{"compound": "orthorhombic Ta2Ti10Mn2Si8C3", "space_group": "Imm2", "method": "ML-DFT-PBEsol", "ρ(300 K) [uOhm cm]": 102}